Estimated by a model fitted to DFT

Task: estimate the surrogate r2SCAN+rVV10 result for an Im-3m V(110)/Fd-3m YNi2(111) junction.
Answer: work of separation W_sep 3.46 J/m2

Task: estimate the surrogate r2SCAN+rVV10 result for a Fd-3m HfMo2(111)/P-3m1 TiS2(0001) junction (remark: this method failed a lab check: work of separation).
Answer: work of separation W_sep 3 J/m2

Task: estimate the surrogate r2SCAN+rVV10 result for a R-3c LaCuO3(11-20)/Pm-3m MgPd(110) junction.
Answer: work of separation W_sep 2.81 J/m2

Q: What does surrogate r2SCAN+rVV10 give for an I4/mmm PbF4(001)/R-3 Ba2BiSbO6(01-12) junction?
A: The work of separation W_sep is 0.89 J/m2.

Task: estimate the surrogate r2SCAN+rVV10 result for a Fm-3m KF(100)/P-3m1 AgScSe2(10-14) junction.
Answer: work of separation W_sep 0.45 J/m2

Task: estimate the surrogate r2SCAN+rVV10 result for the Fe(110)/Nb2O5(111) (B-type pentoxide structure) interface (remark: this method failed a lab check: a work of adhesion's change between two substrates).
Answer: work of separation W_sep 1.61 J/m2

Q: What does surrogate r2SCAN+rVV10 give for R-3m RbDyO2(10-14) on Fm-3m CeO2(111)?
A: The work of separation W_sep is 0.97 J/m2.

Task: estimate the surrogate r2SCAN+rVV10 result for the Fe(110)/Y2SiO5(001) (X2 oxyorthosilicate structure) interface (remark: this method failed a lab check: a work of adhesion's change between two substrates).
Answer: work of separation W_sep 1.11 J/m2